Surrogate-model predictions

Formula  Theory  Remark  Work of separation [J/m²]
Ge(111) (Fd-3m)/AlF3(01-12) (R-3c) junction  surrogate r²SCAN+rVV10  -  0.58
ScRh3(110) (Pm-3m)/IrSi(010) (Pnma) junction  surrogate r²SCAN+rVV10  -  4.31
Rh(100) (Fm-3m)/KMgH3(110) (Pm-3m) junction  surrogate r²SCAN+rVV10  this method failed a lab check: work of separation  2.31
CuAlTe2(110) (I-42d)/LaYO3(100) (Pnma) junction  surrogate r²SCAN+rVV10  -  1.38
P63/mmc ScTe(10-13) on I4/mmm Pt2Si(101)  surrogate r²SCAN+rVV10  -  2.69
TiSi2(001) (Fddd)/ScPt3(111) (Pm-3m) junction  surrogate r²SCAN+rVV10  -  4.27
C2 Ni5Ge3(100) on I-42d CuBS2(103)  surrogate r²SCAN+rVV10  this method failed a lab check: work of separation  1.66
P42/mnm CoGa3(001) on Pbam PbZrO3(001)  surrogate r²SCAN+rVV10  this method failed a lab check: work of separation  1.45
Pm-3m FeCo(110) on P-3m1 SnSe2(0001)  surrogate r²SCAN+rVV10  this method failed a lab check: work of separation  2.39
WC(10-10) (P-6m2)/In6WO12(11-20) (R-3) junction  surrogate r²SCAN+rVV10  this method failed a lab check: work of separation  1.4
Hf3Ge(100) (P42/n)/CoSi2(110) (Fm-3m) junction  surrogate r²SCAN+rVV10  -  4.27
P4/mbm Nb3B2(110) on R-3m Bi(01-12)  surrogate r²SCAN+rVV10  -  2.89